Task: estimate the ML-HSE06 result for interstitial Ti in TiSiO4 (I41/amd) (remark: further charges may be stable).
Answer: donor level (+/0) above Ev 4.28 eV

Task: estimate the ML-r2SCAN result for Sc2Ir3Cu3 (Pmmm).
Answer: plasma frequency ωp 4.08 eV